Estimates for ideal, clean interfaces

estimated r2SCAN+rVV10 run on Cmcm HfSi2(021) on Fm-3m Co(110) finished: ideal work of separation (W_sep) = 4.3 J/m^2
estimated r2SCAN+rVV10 run on hexagonal ZrB₂ (0001)/hexagonal MoSe₂ (0001) (remark: this method failed a lab check: work of separation) finished: ideal work of separation (W_sep) = 2.4 J/m^2
estimated r2SCAN+rVV10 run on monoclinic Ni₃Sn₄ (201̄)/trigonal Nd₂O₂S (0001) (remark: this method failed a lab check: work of separation) finished: ideal work of separation (W_sep) = 0.9 J/m^2
estimated r2SCAN+rVV10 run on Nb (110)/scheelite-structured SrMoO₄ (001) (remark: this method failed a lab check: a work of adhesion's change between two substrates) finished: separation work = 1.9 J/m^2
estimated r2SCAN+rVV10 run on cubic SrTl (111)/tetragonal PdHg (110) finished: ideal work of separation (W_sep) = 1.7 J/m^2
estimated r2SCAN+rVV10 run on tetragonal Mo₃B₂ (110)/cubic CoSi₂ (110) finished: ideal work of separation (W_sep) = 5 J/m^2
estimated r2SCAN+rVV10 run on cubic Pd₃Sn (100)/rhombohedral RbYS₂ (112̄0) (remark: this method failed a lab check: work of separation) finished: ideal work of separation (W_sep) = 1.4 J/m^2
estimated r2SCAN+rVV10 run on tetragonal AgYTe₂ (101)/trigonal Mg₃Sb₂ (011̄1) finished: ideal work of separation (W_sep) = 0.5 J/m^2
estimated r2SCAN+rVV10 run on I4/mcm Ni2B(110) on Pm-3m VTc(110) finished: ideal work of separation (W_sep) = 4.8 J/m^2
estimated r2SCAN+rVV10 run on hexagonal PdTe (101̄0)/cubic Nb₃Al₂C (110) finished: ideal work of separation (W_sep) = 2.6 J/m^2
estimated r2SCAN+rVV10 run on orthorhombic Te₂SO₇ (010)/cubic CaTe (100) finished: ideal work of separation (W_sep) = 0.3 J/m^2
estimated r2SCAN+rVV10 run on orthorhombic RbO (001)/tetragonal GeO₂ (110) finished: ideal work of separation (W_sep) = 0.6 J/m^2
estimated r2SCAN+rVV10 run on Im-3m Li(110) on C2/m TaSb2(10-1) finished: ideal work of separation (W_sep) = 1.8 J/m^2
estimated r2SCAN+rVV10 run on body-centered cubic Mo (100)/tetragonal CdAs₂ (110) (remark: this method failed a lab check: work of separation) finished: ideal work of separation (W_sep) = 3 J/m^2
estimated r2SCAN+rVV10 run on trigonal CaO₂H₂ (0001)/hexagonal LiO (101̄2) finished: ideal work of separation (W_sep) = 0.9 J/m^2
estimated r2SCAN+rVV10 run on scheelite ZrGeO₄ (001)/hexagonal CdS (112̄0) finished: ideal work of separation (W_sep) = 0.8 J/m^2